At the ML-DFT-r2SCAN level, the (101) facet of Au2AlBO4 (#82) shows a NH3 adsorption energy using the regularized-restored SCAN (r²SCAN) functional of -1.47 eV.